Surrogate-model predictions.

We ran an ML model of a dielectric-dependent hybrid+SOC on the junction between barium stannate and YLuO3 grown on YInO3(001) (remark: this method failed a lab check) and found that its barrier height for electrons going from BaSnO3 to YLuO3 is 3.91 eV.
We ran an ML model of a dielectric-dependent hybrid+SOC on the junction between β-Al1.5In0.5O3 and β-Al0.25In0.25Ga1.5O3 grown on β-Al0.5In0.25Ga1.25O3(−201) (remark: this method failed a lab check) and found that its barrier height for electrons going from β-Al1.5In0.5O3 to β-Al0.25In0.25Ga1.5O3 is -0.89 eV.
We ran an ML model of a dielectric-dependent hybrid+SOC on the junction between barium titanate and SrHf0.5Sn0.5O3 grown on PbHf0.25Sn0.75O3(001) (remark: this method failed a lab check) and found that its barrier height for electrons going from BaTiO3 to SrHf0.5Sn0.5O3 is 2.67 eV.
When the junction between K0.5Na0.5TaO3 and YSc0.75In0.25O3 grown on Ba0.5Pb0.5SnO3(001) is calculated with an ML model of a dielectric-dependent hybrid+SOC (remark: this method failed a lab check), the barrier height for electrons going from K0.5Na0.5TaO3 to YSc0.75In0.25O3 is 2.54 eV.
We ran an ML model of a dielectric-dependent hybrid+SOC on the junction between β-In0.5Ga1.5O3 and β-Al1.25In0.5Ga0.25O3 grown on β-Al0.75In0.25GaO3(010) (remark: this method failed a lab check) and found that its barrier height for electrons going from β-In0.5Ga1.5O3 to β-Al1.25In0.5Ga0.25O3 is 0.91 eV.
We ran an ML model of a dielectric-dependent hybrid+SOC on the junction between Ba0.5Sr0.5Hf0.25Sn0.75O3 and lanthanum scandate grown on Ba0.5Sr0.5Zr0.25Ti0.75O3(001) (remark: this method failed a lab check) and found that its barrier height for electrons going from Ba0.5Sr0.5Hf0.25Sn0.75O3 to LaScO3 is 1.75 eV.
We ran an ML model of a dielectric-dependent hybrid+SOC on the junction between β-In0.5Ga1.5O3 and β-AlIn0.5Ga0.5O3 grown on β-Al0.75In0.5Ga0.75O3(010) (remark: this method failed a lab check) and found that its barrier height for electrons going from β-In0.5Ga1.5O3 to β-AlIn0.5Ga0.5O3 is 0.52 eV.
We ran an ML model of a dielectric-dependent hybrid+SOC on the junction between Sr0.5Pb0.5Zr0.25Ti0.75O3 and sodium antimonate grown on SrHf0.25Ti0.75O3(001) (remark: this method failed a lab check) and found that its barrier height for electrons going from Sr0.5Pb0.5Zr0.25Ti0.75O3 to NaSbO3 is -1.40 eV.